ML estimates for materials that may not exist (not simulated directly)

We ran ML-r2SCAN+rVV10 on monolayer MoSi2N4 on Pt(100) and found that its rigid work of separation is 0.58 J/m^2.

We ran ML-r²SCAN on AsRbSn (P63mc) and found that its ε_elec from r2SCAN is 9.1.

We ran ML-r²SCAN on GaMnRu (P4mm) and found that its B0 is 156 GPa.

When cubic K2O3Sn2 is calculated with ML-r2SCAN, over all directions, the electron effective mass is 0.69 m_e.

We ran ML-r2SCAN+rVV10 with HSE06 band edges on Pm-3m SrTiO3(100) on P212121 BaSiO3(001) and found that its valence band offset of SrTiO3 with respect to BaSiO3 is 0.93 eV.

When Ga2Ir4MgNi (P4/mmm) is calculated with ML-r²SCAN, the B0 is 236 GPa.

We ran ML-r²SCAN on AgBaGe (Pnma) and found that its estimated band gap is 0.00 eV.

We ran ML-r²SCAN on NbO on Si (110), with Hf segregated at the interface and found that its interfacial energy γ is -0.65 J/m^2.